Learned estimates of DFT results (not first-principles results):

* In2TeSe4 (I4/m): ML-DFT-r2SCAN static relative permittivity 20
* Ga2SrB2O7 (Cmcm): ML-DFT-r2SCAN static relative permittivity 9
* TaY2EuO7 (Cmcm): ML-DFT-r2SCAN static relative permittivity 26
* Mg2BiO4 (P222_1): ML-PBEsol+U static relative permittivity 17
* NbLuO4 (I4_1md): ML-DFT-HSE06 static relative permittivity 66
* AcGeNbO6 (P-31c): ML-DFT-r2SCAN static relative permittivity 22
* TaLaON2 (P1): ML-r2SCAN+U and HSE06 static relative permittivity 68
* BiSr2NaTe (P-1): ML-DFT-r2SCAN static relative permittivity 14